- amorphous Sc0.42Al0.38Hf0.2O1.6: ML-r2SCAN+rVV10 (remark: a learned potential made the glass) energy of formation -3.6 eV atom⁻¹
- Zn3Cr3BiTeO12 [C2]: ML-r2SCAN estimated E_g 1.1 eV
- Ba(110) on Sr-terminated SrHfO3(101) (orthorhombic perovskite structure): ML-r2SCAN+rVV10 (remark: this method failed a lab check) work of separation 0.9 J/m^2
- Na2MgTe2(010) surface [Cmc21]: ML-RPBE E_ad of N using RPBE 2.1 eV
- scandium vanadate [I41/amd], cobalt dopant on a scandium site: ML-r2SCAN with HSE06 band edges (remark: further charges may be stable) trap level E_t − E_v (+/0) 0.8 eV
- CaGe deposited on 3C-SiC(100): ML-r2SCAN with HSE06 band edges (remark: this method failed a lab check) Schottky barrier to the conduction band 0.4 eV
- RuRe3Al12 [P-6m2]: ML-HSE06 estimated E_g 0.0 eV
- a-SiO2/a-HfO2 interface with Ac–Be oxide interlayer (cation ratio 50:50): ML-r2SCAN (remark: a learned potential made the glass; this method failed a lab check; the HfO2 is largely crystalline) threshold voltage shift ΔV_th -0.35 V